Task: estimate the ML-DD-RSH-CAM result for As_Si in MgSiP2 (Pna2_1, No. 33) (remark: further charges may be stable).
Answer: (1+/0) CTL above the VBM 1.7 eV

Q: What does ML-r2SCAN with HSE06 band edges give for Cl_O in Li3SbO3 (I-43m, No. 217) (remark: further charges may be stable)?
A: The (1+/0) CTL above the VBM is 2.4 eV.

Q: What does ML-HSE06 give for Al_i in AlSiAs3 (Pnma, No. 62) (remark: further charges may be stable)?
A: The (1+/0) CTL above the VBM is 0.6 eV.

Task: estimate the ML-HSE06 result for Cl_O in Ba2MgSi2O7 (C2/c, No. 15) (remark: further charges may be stable).
Answer: (1+/0) CTL above the VBM 5.0 eV

Q: What does ML-HSE06 give for K_Ba in BaNbF7 (Pa-3, No. 205) (remark: further charges may be stable)?
A: The (1+/0) CTL above the VBM is 0.7 eV.

Q: What does ML-r2SCAN with HSE06 band edges give for Au_O in Sr7Zr(BO3)6 (R-3, No. 148) (remark: further charges may be stable)?
A: The (1+/0) CTL above the VBM is 2.9 eV.

Q: What does ML-HSE06 give for interstitial Br in CsH2BrF8 (C2/m) (remark: further charges may be stable)?
A: The (1+/0) CTL above the VBM is 2.7 eV.

Q: What does ML-r2SCAN with HSE06 band edges give for Si on B's site in CaMgB14 (Imma) (remark: further charges may be stable)?
A: The (1+/0) CTL above the VBM is 1.7 eV.

Task: estimate the ML-DD-RSH-CAM result for Na_i in NaHoS2 (R-3m, No. 166) (remark: further charges may be stable; 4f levels left out).
Answer: (1+/0) CTL above the VBM 3.8 eV

Q: What does ML-r2SCAN+rVV10 with HSE06 band edges give for Se_i in Sc3Ge51AsSe12 (F-43c, No. 219) (remark: further charges may be stable)?
A: The (1+/0) CTL above the VBM is 0.1 eV.

Task: estimate the ML-r2SCAN with HSE06 band edges result for O_i in SrSb2O6 (P-31m, No. 162) (remark: further charges may be stable).
Answer: (1+/0) CTL above the VBM 1.7 eV

Task: estimate the ML-r2SCAN with HSE06 band edges result for Cl_O in Ga4TiO8 (C2/m, No. 12) (remark: further charges may be stable).
Answer: (1+/0) CTL above the VBM 3.5 eV

Task: estimate the ML-HSE06 result for Te_i in Mg4Te3Se (P-4m2, No. 115) (remark: further charges may be stable).
Answer: (1+/0) CTL above the VBM 0.5 eV

Task: estimate the ML-r2SCAN with HSE06 band edges result for B_i in Na2B4O7 (P-1, No. 2) (remark: further charges may be stable).
Answer: (1+/0) CTL above the VBM 4.2 eV

Task: estimate the ML-HSE06 result for Va_F in BaAu(HF2)F4 (P-1, No. 2) (remark: further charges may be stable).
Answer: (1+/0) CTL above the VBM 2.3 eV

Q: What does ML-DD-RSH-CAM give for interstitial S in Ca4SO3 (P-1) (remark: further charges may be stable)?
A: The (1+/0) CTL above the VBM is 1.3 eV.

Task: estimate the ML-HSE06 result for Ge vacancy in LaTiAlTl4GeO9 (P31) (remark: further charges may be stable).
Answer: (1+/0) CTL above the VBM 0.9 eV

Q: What does ML-r2SCAN with HSE06 band edges give for As_Ga in Ga5As3Se3 (Pmm2, No. 25) (remark: further charges may be stable)?
A: The (1+/0) CTL above the VBM is 0.6 eV.

Q: What does ML-r2SCAN with HSE06 band edges give for Tb_O in BaSr2SiO5 (I4/mcm, No. 140) (remark: further charges may be stable; 4f levels left out)?
A: The (1+/0) CTL above the VBM is 3.6 eV.

Q: What does ML-HSE06 give for Tm_Zn in ZnSe (P6_3mc, No. 186) (remark: further charges may be stable; 4f levels left out)?
A: The (1+/0) CTL above the VBM is 2.5 eV.

Q: What does ML-DD-RSH-CAM give for Cd_P in CdSnP2 (P-4m2, No. 115) (remark: further charges may be stable)?
A: The (1+/0) CTL above the VBM is 0.8 eV.

Task: estimate the ML-HSE06 result for O_i in Dy2(CO3)3 (I2_13, No. 199) (remark: further charges may be stable; 4f levels left out).
Answer: (1+/0) CTL above the VBM 1.8 eV

Q: What does ML-r2SCAN with HSE06 band edges give for C_O in Gd4CrGa3S4O24 (P-31c, No. 163) (remark: further charges may be stable)?
A: The (1+/0) CTL above the VBM is 2.5 eV.

Q: What does ML-DD-RSH-CAM give for F_Te in WMoTe3Se (P-6m2, No. 187) (remark: further charges may be stable)?
A: The (1+/0) CTL above the VBM is 0.6 eV.

Q: What does ML-DD-RSH-CAM give for Mg_Sr in Sr2MgTeO6 (C2/m, No. 12) (remark: further charges may be stable)?
A: The (1+/0) CTL above the VBM is 1.5 eV.

Task: estimate the ML-r2SCAN with HSE06 band edges result for Fe_Cu in CuInO2 (P6_3/mmc, No. 194) (remark: further charges may be stable).
Answer: (1+/0) CTL above the VBM 1.2 eV

Task: estimate the ML-HSE06 result for N_O in Mg5ZnO6 (C2/m, No. 12) (remark: further charges may be stable).
Answer: (1+/0) CTL above the VBM 0.9 eV

Q: What does ML-DD-RSH-CAM give for interstitial H in In2Ti2O7 (C2/m) (remark: further charges may be stable)?
A: The (1+/0) CTL above the VBM is 4.9 eV.

Task: estimate the ML-r2SCAN+rVV10 with HSE06 band edges result for Va_P in Sr2Sn2As3P (C2, No. 5) (remark: further charges may be stable).
Answer: (1+/0) CTL above the VBM 0.5 eV

Q: What does ML-HSE06 give for Ag_Hg in Hg2P2O7·2H2O (P-1, No. 2) (remark: further charges may be stable)?
A: The (1+/0) CTL above the VBM is 0.1 eV.

Q: What does ML-HSE06 give for Cr_Zn in Ba2ZnO3 (C2/c, No. 15) (remark: further charges may be stable)?
A: The (1+/0) CTL above the VBM is 3.1 eV.

Task: estimate the ML-HSE06 result for O vacancy in Ca4O(SO3)S2 (Pm) (remark: further charges may be stable).
Answer: (1+/0) CTL above the VBM 0.5 eV